formula & symmetry & theory & remark & result \\
\hline
orthorhombic Rb2YMn & Amm2, no. 38 & ML-r2SCAN+rVV10 & - & plasma frequency 1.6 eV \\
NbV$_2$CuO$_6$ & R3m, #160 & ML-hybrid DFT (HSE06) & without LO-TO splitting & top optical phonon 769 cm⁻¹ \\